Predictions of a model fitted to DFT for possibly hypothetical materials

[ML-r²SCAN+rVV10] GeO2-Ta2O5-PbO glass (28.9 mol% PbO and 15.6 mol% Ta2O5, balance GeO2) (remark: a learned potential made the glass): formation energy relative to the pure elements = -2.1 eV atom⁻¹
[ML-r²SCAN+rVV10] amorphous Sn91Y9 oxynitride with 66% N (remark: a learned potential made the glass): formation energy relative to the pure elements = -0.8 eV atom⁻¹
[ML-r²SCAN+rVV10] amorphous Si60La27Ca13 oxynitride with 50% N (remark: a learned potential made the glass): formation energy relative to the pure elements = -2.3 eV atom⁻¹
[ML-r²SCAN+rVV10] ZnO-SnO2-GeO2 glass (20 mol% SnO2 and 13 mol% GeO2, balance ZnO) (remark: a learned potential made the glass): formation energy relative to the pure elements = -1.6 eV atom⁻¹
[ML-r²SCAN+rVV10] B0.77Ti0.18Si0.05O1.615 glass (remark: a learned potential made the glass): formation energy relative to the pure elements = -2.7 eV atom⁻¹
[ML-r²SCAN+rVV10] amorphous Ba71Ta22P7 oxide (remark: a learned potential made the glass): formation energy relative to the pure elements = -3.1 eV atom⁻¹
[ML-r²SCAN+rVV10] amorphous Y61Hf39 oxide (remark: a learned potential made the glass): formation energy relative to the pure elements = -3.8 eV atom⁻¹
[ML-r²SCAN+rVV10] Pb0.92Sn0.08O1.08 glass (remark: a learned potential made the glass): formation energy relative to the pure elements = -1.3 eV atom⁻¹
[ML-r²SCAN+rVV10] amorphous Ga27Zn27In26Ag20 oxide (remark: a learned potential made the glass): formation energy relative to the pure elements = -1.6 eV atom⁻¹
[ML-r²SCAN+rVV10] N0.29B0.28Si0.26H0.17 glass (2.786 g/cc) (remark: a learned potential made the glass): formation energy relative to the pure elements = -0.4 eV atom⁻¹
[ML-r²SCAN+rVV10] SiO2-Nb2O5-ZrO2 glass (18.3 mol% Nb2O5 and 14.2 mol% ZrO2, balance SiO2) (remark: a learned potential made the glass): formation energy relative to the pure elements = -3.0 eV atom⁻¹
[ML-r²SCAN+rVV10] Zr0.86Hf0.08Al0.06O1.97 glass (remark: a learned potential made the glass): formation energy relative to the pure elements = -3.6 eV atom⁻¹